A fitted model's guesses for real and hypothetical materials (not calculations):

According to an ML model of a dielectric-dependent hybrid+SOC, the NaNb0.75Sb0.25O3/KTaO3 interface on SrTiO3(001) (remark: this method failed a lab check) has a CBO (KTaO3 − NaNb0.75Sb0.25O3) of 0.1 eV.

According to ML-r2SCAN, KCrTe2 (P-3m1) has a K_0 of 37 GPa.

At the ML-r2SCAN level, GeRh2As4O11 (100) (C2) shows a surface energy of 0.4 J/m².

At the ML-r2SCAN level, W5Si3 on Si(001), with segregated Pt shows an interface energy E_int of 1.1 J/m².